Task: estimate the ML-DFT (r2SCAN) result for MoB (space group #63).
Answer: reflectance (633 nm) 62.1 %

Q: What does ML-r2SCAN+rVV10 give for TbTe (space group #225)?
A: The reflectance (633 nm) is 49.3 %.